These calculated values have been blurred a little, so none is exact.

Approximate r²SCAN puts the W$_{sep}$ (unrelaxed) for a film of zinc on amorphous alumina (remark: a learned potential made the glass) at about 0.72 J/m².
The W$_{sep}$ obtained with approximate r²SCAN+rVV10 for 2L-Pd$_{2}$SbTe$_{2}$ (remark: this method failed a lab check: work of separation) is 0.54 J/m².
The binding energy for neutral pair from neutral constituents (> 0 is attractive) for the Cl-Zn pair (ClO–ZnAl) in alpha-Al$_{2}$O$_{3}$, according to approximate HSE06, is about 8.22 eV.
The E$_{seg}$ (relative to bulk InP) for Be in place of Al or In at the interface of In0.5Al0.5As on InP(001) (1.43×10¹⁴ per cm²), according to approximate r²SCAN, is -0.2 eV.
In approximate r²SCAN (Ansatz, relaxing), the grain boundary segregation energy per defect associated with a Σ5(310) grain boundary in W with C in hole 1 is about -2.78 eV.
The entry for 1L-indium monoselenide/1L-Mo$_{x}$W$_{1-x}$S$_{2}$ (x = 0.5) records the approximate r²SCAN+rVV10 with HSE06 band edges conduction-band edge of InSe above that of Mo$_{0.5}$W$_{0.5}$S$_{2}$ as about 0.2 eV.
The approximate r²SCAN functional places the energy to move the impurity from the main interface site to the Ga site in the fourth atomic layer of GaAs for B in place of Al or Ga at the interface of AlAs on GaAs(001) (1.56×10¹⁴ per cm²) at about 0.0 eV.
